Machine-learning estimates, not calculations

| formula | space group | system | method | remark | result |
|---|---|---|---|---|---|
| SiC | - | Si-site N with an adjacent Si vacancy in charge state 0, 3C | surrogate HSE06 | - | migration barrier 6.31 eV |
| rhombohedral LaAlO3 | R-3c | As-on-Al substitution and substitutional Cd on the La site side by side | ML-estimated HSE06 | - | energy released by the reaction As_Al(0) + Cd_La(-1) → As_Al–Cd_La(-1) 0.26 eV |
| polar orthorhombic HfO2 | - | nearest-neighbour pair of one F atom in place of a host O atom and substitutional Be on the Hf site | ML-predicted HSE06 | shallow levels aren't counted | thermodynamic -1/-3 level above the valence band 5.77 eV |
| wurtzite AlN | - | complex of beryllium on the aluminum site and substitutional sodium on the aluminum sublattice | ML-HSE06 | shallow levels aren't counted | E(+1/0) − E_VBM 0.48 eV |
| rutile GeO2 | P42/mnm | Ga atom occupying a Ge site paired with Zn replacing a Ge atom | ML-estimated HSE06 | - | energy released by the reaction Ga_Ge(-1) + Zn_Ge(+1) → Ga_Ge–Zn_Ge(0) 0.67 eV |
| quartz (SiO2) | P3221 | nearest-neighbour pair of F at a site normally held by O and the O_i defect | ML-predicted HSE06 | - | binding energy in the neutral charge state 4.67 eV |
| rock-salt MgO | - | Fe_Mg-Na_Mg complex | ML-estimated HSE06 | - | binding energy (positive if they attract) (Fermi level at the valence band's top) 0.68 eV |
| wurtzite BeO | - | Ge on Be's site next to a vacancy of Be | ML-predicted HSE06 | shallow levels aren't counted | 0/-2 charge-state transition energy above the VBM 6.34 eV |
| MoS2 | - | W interstitial in charge state 0, bulk 2H | ML-r2SCAN | - | migration barrier 1.47 eV |
| C | Fd-3m | Sn occupying one C site as a nearest neighbour of an extra Cl atom between lattice sites | ML-predicted HSE06 | - | binding energy of the 0 complex 0.48 eV |
| rutile TiO2 | P42/mnm | H interstitial immediately neighbouring In occupying one Ti site | ML-estimated HSE06 | - | binding energy of the complex formed via In_Ti(-1) + H_i(0) → In_Ti–H_i(-1) 0.05 eV |
| Hf0.5Zr0.5O2 in hafnia's polar orthorhombic form, with Hf and Zr in alternate (001) planes | - | K substituting for Zr next to Si on the Hf site | ML-HSE06 | - | pair binding energy for a Fermi level at the host's own trapped hole's level 0.26 eV |